Estimates, from a fitted model

# ML-estimated second-order elastic constant C33 [GPa]; ML-estimated temperature of fusion [K]; ML-estimated average atomic volume [Å³ per atom]
SbSe | 39.1 890 27
ScAsO4 | 376 1700 11.3
Al0.71Sc0.29N | 251 2300 11.1
CrBi3S6 | 81 1100 23
Pt4Ge5 | 265 1100 16.9
MgEr2 | 66 1200 28
MnN3 | 136 780 12.8
VGaO4 | 173 1300 11.9
Rb3Cr2LiO8 | 50.0 1000 17.2
Lu0.6Au0.4 | 116 1700 24
BaBi2F8 | 75 980 15.3
MoC | 818 2900 10.3
TmFe2O2C | 223 1700 11.5
Br2Cl6 | 25.7 200 29
Ni0.9894Li0.0306O2 | 88 1300 10.2
TmBe2SnClO5 | 167 1900 12.9